1. a-Ba0.9La0.1O1.05 deposited on 4H-SiC: ML-r²SCAN with hybrid band edges (remark: a learned potential made the glass; this method failed a lab check) electron barrier -0.54 eV